Q: What does ML-hybrid DFT (HSE06) give for CoCs3O4 in Imm2?
A: The predicted band gap is 2.77 eV.

Task: estimate the ML-DFT (r2SCAN) result for the (01-12) face of AlMg2BiO6 in R3.
Answer: surface energy 1.41 J/m²